Surrogate-model predictions (not calculations).

Calculations on Mg3Rh4Ge4 (I-43m) with ML-r²SCAN yield an energy of the lowest-lying plasmon of 16.9 eV.